Estimates from a network trained on simulations for materials that may not exist (not calculations).

| Formula | Theory | Remark | E [GPa] |
|---|---|---|---|
| amorphous Sn70Ge16In9Si5 oxide | ML-r²SCAN+rVV10 | a learned potential made the glass | 113 |
| amorphous Fe55P27B18 | ML-r2SCAN meta-GGA | a learned potential made the glass; the modulus is about 15% above a fully relaxed glass's | 166 |
| amorphous Ta54Nb30Si11Zr5 oxide | ML-r²SCAN+rVV10 | a learned potential made the glass | 80 |
| amorphous Si79B14In7 oxynitride with 59% N | ML-r²SCAN+rVV10 | a learned potential made the glass | 158 |
| amorphous Ti79Bi14Si7 oxide | ML-r²SCAN+rVV10 | a learned potential made the glass | 105 |
| amorphous Y$_{28.8}$Hf$_{5.4}$La$_{4.7}$O$_{61.1}$ | ML-r²SCAN+rVV10 | a learned potential made the glass | 111 |
| amorphous Ni38Ge33Al29 oxide | ML-r²SCAN+rVV10 | a learned potential made the glass | 103 |
| amorphous Sb20S62Te18 | ML-r²SCAN+rVV10 | a learned potential made the glass | 17.9 |
| amorphous GaSbSe (atomic ratio Ga:Sb:Se = 9:16:75) | ML-r²SCAN+rVV10 | a learned potential made the glass | 18.6 |
| amorphous Al51Si27Ti22 oxide | ML-r²SCAN+rVV10 | a learned potential made the glass | 112 |
| amorphous Hf16Te76S8 | ML-r²SCAN+rVV10 | a learned potential made the glass | 23.2 |
| amorphous Al$_{29.7}$Hf$_{8.2}$Si$_{5.2}$O$_{28.5}$N$_{28.5}$ | ML-r²SCAN+rVV10 | a learned potential made the glass | 183 |
| amorphous Al51Ta26Hf23 oxide | ML-r²SCAN+rVV10 | a learned potential made the glass | 135 |
| amorphous Hf62La26Y12 oxide | ML-r²SCAN+rVV10 | a learned potential made the glass | 119 |
| amorphous Ba53Ti37Hf6Si4 oxide | ML-r²SCAN+rVV10 | a learned potential made the glass | 55 |
| amorphous Si40Ca29Sr17B14 oxynitride with 15% N | ML-r²SCAN+rVV10 | a learned potential made the glass | 71 |